In2IrSm in #63 by ML-r2SCAN meta-GGA → SOC-corrected formation energy -0.68 eV atom⁻¹
Dy12LaKTe11O12 in #63 by ML-r2SCAN+rVV10 and r2SCAN → integrated molar absorption coefficient of the strongest IR band 3430 km/mol
Hf14TiNb in #123 by ML-r2SCAN meta-GGA → R at λ = 650 nm 58.9 %
CrNi2Zn in P4/mmm by ML-r2SCAN meta-GGA → volume-normalized absorption cross section of a small nanosphere in water (400–700 nm) 13.4 μm²/μm³
Rh9Ru4Cu2La24 in #1 by ML-r2SCAN meta-GGA → E_coh per atom 5.00 eV atom⁻¹
Y2ScS3 in #164 by ML-r2SCAN meta-GGA → imaginary part of the interband dielectric function at 1.5 eV 1.66
FeSnGePd10Pt in #123 by ML-r2SCAN meta-GGA → imaginary part of the interband dielectric function at 1.5 eV 40.0
Al0.125Ga0.875Sb/Al0.625Ga0.375Sb on InAs(001) by ML-HSE06 with spin–orbit coupling → estimated bandgap of Al0.125Ga0.875Sb 0.73 eV
GaPdRuZr in #2 by ML-r2SCAN meta-GGA → CIELAB lightness L* 76.4
YSiO2N in C2/c by ML-r2SCAN shifted to the HSE06 gap → index of refraction along c at a wavelength of 589 nm 1.92
RuTa2Br12 in P-1 by ML-r2SCAN+rVV10 → lattice vibrational free energy at 50 K 22.1 meV per atom
Ag5ScCa4 in #123 by ML-r2SCAN meta-GGA → elastic stiffness constant C66 23.9 GPa
Ba3Zn3TeO14Nb2 in #150 by ML-r2SCAN meta-GGA → largest thickness-shear coupling k² 4.4 %
strontium orthotitanate (Sr2TiO4) in #139, Sc_Ti defect by ML-r2SCAN, against HSE06's band edges → distance of the deepest charge transition level from the closer band edge 0.68 eV
Pd2IrY8 in #157 by ML-r2SCAN meta-GGA → E_coh per atom 4.94 eV atom⁻¹
Nb3GaN6 in #164 by ML-r2SCAN meta-GGA → spectral position of the reflectivity minimum 508 nm